P4/nmm Bi2OS2(001) on I41/amd BaCu2O2(001) by ML-r²SCAN+rVV10 (remark: this method failed a lab check) → work of interfacial separation 0.93 J/m²
monolayer WSSe (S side down) in contact with RuAl(110) by ML-r²SCAN+rVV10 with HSE06 band edges (remark: this method failed a lab check) → n-type SBH 0.70 eV
largely disordered Sc3Pd on amorphous Al2O3 with 4.5 O/nm² between them by ML-r2SCAN meta-GGA (remark: a learned potential made the glass; this method failed a lab check) → gate electrode EWF 3.30 eV
F-43m CdSe(110) on P63mc PbI2(0001) [4H polytype] by ML-r²SCAN+rVV10 with HSE06 band edges → VBM of the film relative to the substrate 0.57 eV
BiGaO₆Te [P312], magnesium dopant on a gallium site by ML-r²SCAN with HSE06 band edges (remark: further charges may be stable) → charge-state transition level (0/-1) referenced to the VBM 0.19 eV
bilayer NbCrSe5 by ML-r²SCAN+rVV10 (remark: this method failed a lab check) → interlayer separation energy 0.411 J/m²
amorphous Y46Al34As20 oxide by ML-r2SCAN meta-GGA (remark: a learned potential made the glass) → formation energy -3.20 eV/atom
NbRh₃Ti₂ [P4/mmm], (101) face by ML-r2SCAN meta-GGA → work function φ 4.00 eV
orthorhombic calcium stannate by ML-r2SCAN meta-GGA → αV/3 at room temperature 7.9 ppm/K
cubic Li₂Te(111)/rhombohedral NaTmS₂(10-14) heterointerface by ML-r²SCAN+rVV10 with HSE06 band edges (remark: 4f levels left out) → VBM of the film relative to the substrate 0.97 eV
ordered Mg₀.₂₅Zn₀.₇₅S [I-42m], lithium dopant on a magnesium site, at the allowed chemical potentials that minimize its formation energy by ML-r²SCAN with HSE06 band edges (remark: further charges may be stable) → defect formation energy E^f for a mid-gap Fermi level -0.10 eV
Li₅Mg [Amm2] by ML-r²SCAN+rVV10 → modulus of rigidity (G) 7.0 GPa
amorphous Ga₀.₆Al₀.₂₃W₀.₁₇O₁.₇₅₅ by ML-r²SCAN with HSE06's shift (remark: a learned potential made the glass; this method failed a lab check) → predicted Tauc gap 4.29 eV
cadmium sulfide [R3m], (11-20) face by ML-r2SCAN meta-GGA → ionization potential (IP) 6.31 eV
CMgN₃Zr₃ [Pm-3m] by ML-r2SCAN meta-GGA → bulk modulus B0 238 GPa
amorphous Ti₅₄Zr₄₆ by ML-r2SCAN meta-GGA (remark: a learned potential made the glass) → formation energy 0.15 eV/atom